1. a-Al0.43Zr0.34Na0.18Sr0.05O1.47: ML-r²SCAN (remark: a learned potential made the glass) static dielectric constant 12.9